Surrogate-model predictions

silicon, F at an interstitial site paired with Na at an interstitial site at nearest-neighbour distance by ML-HSE06 (remark: shallow levels aren't counted) -> (+2/0) level measured from the valence band maximum 0.32 eV
SiGe, ordered as zinc blende (the real alloy is random), B_int carrying total charge +3 by ML-predicted r2SCAN -> activation energy for migration 0.53 eV
C (space group Fd-3m), Fe migration by the interstitial mechanism, diamond-cubic, charge +1 by ML-predicted r2SCAN -> energy barrier for diffusion (excluding formation) 1.23 eV
wurtzite BeO, Zn on Be's site next to interstitial Li by estimated HSE06 (remark: shallow levels aren't counted) -> transition level above valence band (+1/-1) 7.16 eV
zinc-blende BAs, Pd interstitial carrying total charge +2 by estimated r2SCAN -> energy barrier for diffusion (excluding formation) 1.79 eV
wurtzite AlN (space group P63mc), empty N lattice site next to Sn at a site normally held by Al by ML-predicted HSE06 -> equilibrium binding energy at the conduction band's bottom 2.97 eV
polar orthorhombic HfO2, strontium on the hafnium site paired with an extra, interstitial copper atom by estimated HSE06 -> pair binding energy (Sr_Hf(-2) + Cu_i(+1) → Sr_Hf–Cu_i(-1)) 0.62 eV
Ga2O3, mobile interstitial Cr in charge state +2, β-phase by surrogate r2SCAN -> diffusion barrier 0.73 eV
zinc-blende CdTe (space group F-43m), Br on Te's site next to Re on Cd's site by estimated HSE06 -> binding energy (Fermi level at the conduction band's bottom) 0.36 eV
α-quartz SiO2, complex of Re occupying one Si site and Ge at a site normally held by Si at nearest-neighbour separation by estimated HSE06 -> pair binding energy at total charge -1 0.52 eV
4H-SiC, complex of Cl at a C site and Ti at a Si site by estimated HSE06 (remark: shallow levels aren't counted) -> transition level for +2/+1 relative to the VBM 2.09 eV
2H-MoS2 (space group P63/mmc), nearest-neighbour configuration of a single H interstitial and interstitial Li by estimated HSE06 -> reaction energy gain for H_i(-1) + Li_i(+1) → H_i–Li_i(0) 0.92 eV